Within ML-r2SCAN meta-GGA, the (Ta_W + W_Ta) defect complex in Ta2W3Re2 (#139) (charge: 0) is found to have an energy cost of swapping two nearby atoms of -0.13 eV.

A neutral nitrogen vacancy defect in ScTi4N5 (#87) (N-rich regime) was studied in ML-r2SCAN meta-GGA, where its formation energy equals 3.37 eV.

Within ML-r2SCAN and r2SCAN+rVV10, CaSe2 (#140) is found to have a low-frequency dielectric constant of 11.9.

Na2AlSbSe4 (#82) was studied in ML-r2SCAN+rVV10, where its predicted electronic band gap equals 1.83 eV.

Within ML-r2SCAN meta-GGA, ZrTaNb2Ag15Pt3 (P4mm) is found to have an intraband plasma frequency of 3.76 eV.

Fr6Ag6Rh3ClF22 (#1) was studied in ML-HSE06 hybrid DFT, where its predicted electronic band gap equals 1.92 eV.

amorphous Sn71Ge29 oxide was studied in ML-r2SCAN with HSE06's shift (remark: a learned potential made the glass; this method failed a lab check), where its predicted Tauc gap energy ET equals 2.49 eV.

the a-SiO2/a-HfO2 heterostructure with a ternary oxide interlayer of 75 cation% La and 25 cation% Sc was studied in ML-r2SCAN meta-GGA (remark: a learned potential made the glass; this method failed a lab check; the HfO2 is largely crystalline), where its Vth shift equals -0.540 V.

cubic Cu3NbSe4(110) with a TiO2(110) [P42/mnm] overlayer was studied in ML-r2SCAN+rVV10 with HSE06 band edges, where its barrier height for holes going from the film to the substrate equals -2.48 eV.

Within ML-HSE06 hybrid DFT, U4Y11S22 (#12) is found to have a predicted electronic band gap of 0.13 eV.

Sr2TiBi4MoO12 (#4) was studied in ML-r2SCAN+U, where its hole effective mass mp* equals 8.4 m₀.

the interface of In0.3125Al0.4375Ga0.25N with AlGaN (Al content 81.25%), pseudomorphic on ZnO(0001) was studied in ML-HSE06 with spin–orbit coupling (remark: this method failed a lab check), where its barrier height for electrons going from the first layer to the second layer equals 1.32 eV.

Within ML-r2SCAN+rVV10, Li3GaAl2As2Se2Br2 (#115) is found to have a predicted electronic band gap of 1.99 eV.

Within ML-HSE06 hybrid DFT, amorphous As47S40Se13 (remark: a learned potential made the glass) is found to have a predicted gap without tail states of 2.41 eV.

an AlSbO3(10-1) slab (#15) was studied in ML-r2SCAN+rVV10, where its surface energy γ equals 0.84 J/m².

A neutral Se vacancy in SeVO2 (Im-3m) (Se-rich) was studied in ML-r2SCAN+U, where its formation energy equals -0.06 eV.

Lu2Po2O (R-3m) was studied in ML-r2SCAN+rVV10, where its hole effective mass mp* equals 0.317 m₀.

Within ML-r2SCAN meta-GGA, YPt2B3 (#74) is found to have a K0 of 211 GPa.

Within ML-r2SCAN meta-GGA, Sr8ZnInSnS10 (#8) is found to have a direction-averaged coefficient of linear thermal expansion (CLTE) at room temperature of 15.1 ppm/K.

Within ML-r2SCAN with HSE06 band edges, silicon replacing gallium in ordered Ga0.2Al0.8As (#82) (remark: further charges may be stable) is found to have a charge-state transition level (+/0) referenced to the VBM of 2.02 eV.

Within ML-HSE06 with spin–orbit coupling, the interface of AlGaP (Al content 75%) with Zn0.8125Mg0.1875S0.75Te0.25, pseudomorphic on AlP(001) (remark: this method failed a lab check) is found to have a barrier height for holes going from the first layer to the second layer of -0.18 eV.

YMgV7Pt7 (#164) was studied in ML-DFT (PBEsol), where its predicted electronic band gap equals 0.00 eV.

Within ML-HSE06 with spin–orbit coupling, the interface of InAlAs (In content 12.5%) with AlAsP (P content 12.5%), pseudomorphic on InP(001) (remark: this method failed a lab check) is found to have a barrier height for holes going from the first layer to the second layer of 0.06 eV.

Within ML-r2SCAN+rVV10, the cubic AlP(110)/orthorhombic MgB7(010) interface (remark: this method failed a lab check) is found to have a work of separation W_sep of 1.96 J/m².